Surrogate-model predictions

Task: estimate the ML-estimated r²SCAN+rVV10 result for V3Ge(110) deposited on YMg(111).
Answer: ideal work of separation (W_sep) 3.01 J m⁻²

Q: What does ML-estimated r²SCAN+rVV10 give for Cu(110) deposited on AlB2(10-12)?
A: The ideal work of separation (W_sep) is 3.09 J m⁻².

Q: What does ML-estimated r²SCAN+rVV10 give for Ti3AlC2(0001) deposited on RuAl(111)?
A: The ideal work of separation (W_sep) is 5.44 J m⁻².

Q: What does ML-estimated r²SCAN+rVV10 give for Nb5Te4(110) deposited on YH2(111)?
A: The ideal work of separation (W_sep) is 0.99 J m⁻².